Machine-learning estimates, not calculations

We ran estimated r2SCAN on Al(i)(+1) in tetragonal SrTiO3 and found that its activation energy for migration is 1.24 eV.
We ran ML-r2SCAN on B hopping via vacancies in ZnO in P63mc (wurtzite, on Zn's site, paired with a vacancy of Zn, charge -1) and found that its hopping barrier for long-range diffusion is 2.04 eV.
We ran ML-HSE06 on migration of interstitial S in CaF2 in Fm-3m (fluorite-type, charge 0) and found that its kinetic barrier to long-range diffusion is 0.69 eV.
We ran ML-r2SCAN on the Cd_Rh–V_Rh complex in Rh (fcc) and found that its kinetic barrier to long-range diffusion is 1.93 eV.
We ran ML-r2SCAN on interstitial Bi atoms carrying total charge 0 in Ge in Fd-3m (diamond-cubic) and found that its activation energy for migration is 1.21 eV.
We ran surrogate r2SCAN on Ba substituting Zn and migrating via a Zn vacancy in charge state -2 in ZnS in F-43m (zinc-blende) and found that its hopping barrier for long-range diffusion is 1.93 eV.
We ran estimated r2SCAN on the Al_Zr–V_Zr complex in charge state -5 in ZrO2 (monoclinic) and found that its long-range migration barrier is 2.2 eV.
When K substituting Si and migrating via a Si vacancy in charge state -2 in SiC in P63mc (4H) is calculated with surrogate r2SCAN, the migration barrier is 3.82 eV.